Estimates, from a fitted model

Each compound, then its ML-estimated band gap [electron volts]
CuP15 | 1.34
monoclinic Tl1.9B0.1Al2SeO3 (C2/c) | 2.76
Tb0.76Bi1.24S2O6.94 | 3.76
AgAlP2S6 | 2.83
CdNa2S4Si | 3.31
CuGaHg2S4 | 1.10
Ga0.2Fe1.8O3 | 2.26
Ba2La0.3Nd0.7NbO6 | 3.93